Rough figures, taken from calculations and perturbed at random.

The approximate r2SCAN meta-GGA value of the lowest calculated energy vs. the NN pair (charge 0, separation 3.22 Å) for Hf on Al's site next to N on O's site in α-Al2O3 (R-3c) is about 0.08 eV.
At the approximate r2SCAN meta-GGA level, the lowest calculated energy vs. the NN pair (charge -2, separation 4.94 Å) for Ge at the Zr position paired with C at the O position (Ge_Zr–C_O) in monoclinic O2Zr is 1.4 eV.
Approximate r2SCAN meta-GGA predicts the lowest calculated energy vs. the NN pair (charge 0, separation 5.45 Å) for Ge on a lattice site paired with C on a lattice site (Ge_Si–C_Si) in diamond cubic Si (Fd-3m, No. 227) to be -0.19 eV.
In the case of Ge at the Ga position paired with Cl at the O position (Ge_Ga–Cl_O) in beta-Ga2O3, the lowest calculated energy vs. the NN pair (charge +2, separation 3.65 Å) from approximate r2SCAN meta-GGA is -0.32 eV.
The lowest calculated energy vs. the NN pair (charge -3, separation 4.54 Å) for Lu on Hf's site next to Mg on Hf's site in monoclinic HfO2 (P21/c), according to approximate r2SCAN meta-GGA, is about 0.2 eV.
The approximate r2SCAN meta-GGA prediction for the lowest calculated energy vs. the NN pair (charge -1, separation 5.28 Å) of the Se vacancy paired with Nb at the W position (V_Se–Nb_W) in 2H-Se2W is about 0.2 eV.
Approximate r2SCAN meta-GGA predicts the lowest calculated energy vs. the NN pair (charge +2, separation 3.65 Å) for F on O's site next to Ge on Ga's site in β-Ga2O3 (C2/m) to be about -0.40 eV.
Approximate r2SCAN meta-GGA puts the lowest calculated energy vs. the NN pair (charge 0, separation 3.91 Å) for B on Si's site next to O on N's site in beta-Si3N4 (P63/m) at 1.45 eV.
The predicted lowest calculated energy vs. the NN pair (charge -2, separation 3.88 Å) for N at the O position paired with La at the Zr position (N_O–La_Zr) in monoclinic O2Zr, using approximate r2SCAN meta-GGA, is about -0.49 eV.
Result for the In vacancy paired with Te at the As position (V_In–Te_As) in CuAu-type As2GaIn (chemically ordered alloy), approximate r2SCAN meta-GGA level, lowest calculated energy vs. the NN pair (charge -2, separation 4.91 Å): 0.62 eV.
Next is N at the O position paired with Al at the Hf position (N_O–Al_Hf) in m-HfO2, where approximate r2SCAN meta-GGA puts the lowest calculated energy vs. the NN pair (charge -2, separation 4.45 Å) at about -0.22 eV.
Our approximate r2SCAN meta-GGA estimate of the lowest calculated energy vs. the NN pair (charge -4, separation 4.42 Å) for C on O's site next to Sr on Hf's site in HfO2 (Pca21) is about -1.0 eV.
Note that the approximate r2SCAN meta-GGA lowest calculated energy vs. the NN pair (charge +2, separation 3.23 Å) for Ga at the Zn position paired with Cl at the O position (Ga_Zn–Cl_O) in wurtzite OZn is -0.6 eV.
For Si at the Hf position paired with C at the O position (Si_Hf–C_O) in orthorhombic HfO2 (Pca21, No. 29), approximate r2SCAN meta-GGA gives the lowest calculated energy vs. the NN pair (charge -2, separation 4.47 Å) as 0.9 eV.
The table lists the approximate r2SCAN meta-GGA lowest calculated energy vs. the NN pair (charge -1, separation 4.6 Å) for Sn at the Hf position paired with N at the O position (Sn_Hf–N_O) in monoclinic HfO2 as about 0.2 eV.
Approximate r2SCAN meta-GGA lowest calculated energy vs. the NN pair (charge -1, separation 4.36 Å) for Ga at the Si position paired with a C-on-Si antisite defect (Ga_Si–C_Si) in 4H-CSi: about -0.08 eV.
